Estimates only: a machine-learned model predicted what each named method would give, and no value below is a calculation or measurement. Some random noise has been added.

The ML-estimated HSE06 number for the binding energy (positive if they attract) (between neutral defects) of Bi on Sb's site next to S on Sb's site in zinc-blende GaSb (F-43m) is 0.2 eV.
Here the E<sub>bind</sub> (neutral pair from neutral constituents, > 0 is attractive) for F on Te's site next to interstitial Cl in zinc-blende CdTe (F-43m) is given by ML-estimated HSE06 as 2.86 eV.
In ML-estimated HSE06, the pair binding energy (neutral defects, positive means attraction) associated with interstitial B next to interstitial Mo in ZrSiO4 (I41/amd) is about 2.08 eV.
The ML-estimated HSE06 number for the pairing energy (positive means attraction) for neutral pair from neutral constituents of a substitutional Sb impurity at the O site complexed with a substitutional F impurity at the O site (SbO–FO) in monoclinic zirconia is about 2.08 eV.
For Sb on Sr's site next to interstitial Ti in tetragonal SrTiO3 (I4/mcm), the ML-estimated HSE06 binding energy (positive if they attract) (between neutral defects) is about 1.8 eV.
The binding energy (positive if they attract) (between neutral defects) that ML-estimated HSE06 assigns to a complex of La substituting for Mg and Te substituting for O in MgO is -0.7 eV.
Entry for Ba on the Si site paired with S on the C site in 3C-silicon carbide: ML-estimated HSE06 binding energy of the complex for neutral pair from neutral constituents (energy released on pairing) = about 2.55 eV.
Note that the ML-estimated HSE06 binding energy of the complex for neutral defects (isolated defects minus complex) for the (Sc_i–Hf_i) defect complex in quartz (SiO2) (P3_221) is 0.8 eV.
What does ML-estimated HSE06 give for the binding energy Eb (neutral pair from neutral constituents, positive means attraction) of the Fe-Fe pair (Fe_i–Fe_i) in h-boron nitride (P63/mmc, hexagonal)? about 1.7 eV.
